Estimated by a model fitted to DFT

ZrO2, substitutional Nb on the Zr sublattice diffusing with a Zr vacancy [-3], tetragonal; ML-HSE06; migration energy: 3.43 eV